Estimated by a model fitted to DFT

- Nb5Se4 (100)/LaTe (100) interface: surrogate r2SCAN+rVV10 work of separation 0.52 J/m²